Machine-learning estimates, not calculations

[ML-estimated r2SCAN+rVV10] film of 3C-Ag(110) on cubic SrTl(100): work of separation = 2 J m-2
[ML-estimated r2SCAN+rVV10] film of tetragonal Nb₅Te₄(110) on face-centered cubic Pb(111): work of separation = 0.6 J m-2